{"formula": "YInO3", "sg": "P63cm, No. 185", "case": "La_In center", "xc": "an ML model of the study of a defect (r²SCAN, against HSE06's band edges)", "remark": "further charges may be stable", "defect formation energy at mid-gap under the most favorable growth conditions [eV]": 0.9}
{"formula": "I4/mmm Mn3Ga(001) on P42/mbc PdSe(001)", "xc": "ML-r²SCAN+rVV10 with HSE06 band edges", "remark": "this method failed a lab check", "Ec − EF at the interface [eV]": 0.2}
{"formula": "antifluorite K2S(110)/trigonal La2O3(0001) heterojunction", "xc": "ML-r²SCAN+rVV10 with HSE06 band edges", "band offset VBM(film) − VBM(substrate) [eV]": 0.9}
{"formula": "BiIrSe", "sg": "P213", "case": "F on Se's site", "xc": "ML-r²SCAN with HSE06 band edges", "remark": "further charges may be stable", "(+1/0) thermodynamic transition level above the valence band edge [eV]": 1.1}
{"formula": "melt-quenched amorphous Al0.86Hf0.08Sr0.06O1.51", "xc": "ML-r²SCAN+rVV10", "remark": "a learned potential made the glass", "material density [g/cm^3]": 3.9}
{"formula": "tetragonal SrMoO4(112) grown on tetragonal Y2Ge2O7(001)", "xc": "ML-r²SCAN+rVV10", "remark": "this method failed a lab check", "work per unit area to separate the interface into two free surfaces [J m⁻²]": 1.2}
{"formula": "BaAgGa", "sg": "P213, No. 198", "xc": "ML-r2SCAN", "rigidity modulus [GPa]": 15}
{"formula": "melt-quenched amorphous Bi0.73W0.16Ge0.11O1.79", "xc": "ML-r²SCAN+rVV10", "remark": "a learned potential made the glass", "Young's modulus of elasticity [GPa]": 45}